Machine-learning estimates, not calculations

[ML-estimated HSE06] monoclinic ZrO2, complex of substitutional niobium on the zirconium sublattice and a N_i interstitial: pair binding energy at total charge +4 = 0.03 eV
[ML-predicted HSE06] Si, defect pair of a gallium substitutional and a vanadium interstitial defect: association energy for Ga_Si^- + vanadium_i^2+ → (Ga_Si–vanadium_i)^+ (energy cost of separating the pair) = 1.1 eV
[ML-predicted HSE06] 2H-MoS2, 1NN complex of F at a site normally held by S with one Li atom in an interstitial position: energy released by the reaction F_S(+1) + Li_i(+1) → F_S–Li_i(+2) = -0.35 eV
[ML-predicted HSE06] rutile TiO2, nearest-neighbour pair of C occupying one Ti site and the V_O defect: reaction energy gain for C_Ti(0) + v_O(+2) → C_Ti–v_O(+2) = 0.84 eV
[estimated HSE06] 4H-SiC, first-neighbour pair formed by Sn substituting for Si and substitutional S on the C site: binding energy (positive if they attract) (between neutral defects) = 0.12 eV
[ML-HSE06] monoclinic HfO2 [P21/c], substitutional Al on the Hf site as a nearest neighbour of an interstitial O atom: binding energy (positive if they attract) (between neutral defects) = 1.27 eV
[surrogate HSE06] alpha-Al2O3 [R-3c], nearest-neighbour pair of substitutional Cu on the Al site and the F-on-O substitution: binding energy associated with Cu_Al(-2) + F_O(+1) → Cu_Al–F_O(-1) = 1.6 eV
[ML-estimated HSE06] germanium, palladium on the germanium site next to a hydrogen interstitial: neutral complex dissociation energy = 1.54 eV
[estimated HSE06] Hf0.5Zr0.5O2 in hafnia's polar orthorhombic form, with Hf and Zr in alternate (001) planes, complex of Be at a Hf site and N at an O site: binding energy of the pair in charge state +1 = 2.96 eV
[ML-estimated HSE06] w-AlN, nearest-neighbor pair of Hf in place of one Al atom and Cd in place of one Al atom: complex binding energy, Cd_Al(0) + Hf_Al(+1) → Cd_Al–Hf_Al(+1) = 0.17 eV
[estimated HSE06] cubic Y2O3, Cd occupying one Y site as a nearest neighbour of a single Be interstitial: E_B (neutral) = 4.1 eV
[surrogate HSE06] InGaZnO4 [P2/m], Na_i-Zn_i complex, an ordered alloy: binding energy (positive if they attract) (Na_i(+1) + Zn_i(0) → Na_i–Zn_i(+1)) = 0.27 eV
[ML-HSE06] bixbyite In2O3, Cu_In-La_In complex: defect-pair binding energy for Cu_In(-2) + La_In(0) → Cu_In–La_In(-2) = 0.22 eV
[estimated HSE06] beta-gallium oxide, pair made of an interstitial vanadium atom and lithium substituting for gallium: E_bind for Fermi level at the host's own trapped hole's level (isolated defects minus complex) = 1.29 eV
[ML-predicted HSE06] rhombohedral LaAlO3, first-neighbour pair formed by a single P atom replacing Al and a single Ca atom replacing La: pair binding energy (Ca_La(-1) + P_Al(+2) → Ca_La–P_Al(+1)) = 0.38 eV
[ML-estimated HSE06] 2H-WSe2, complex of a Ge atom occupying a W site and interstitial F: charge-conserving binding energy for Ge_W(0) + F_i(-1) → Ge_W–F_i(-1) = 0.09 eV